Output of a DFT surrogate for known or invented materials (not simulated directly).

ML-r2SCAN+rVV10 run on AgC6N6H4O2 bilayer (remark: this method failed a lab check) finished: work of separation = 0.257 J/m²
ML-r2SCAN+rVV10 run on TaCrSe5 bilayer (remark: this method failed a lab check) finished: work of separation = 0.389 J/m²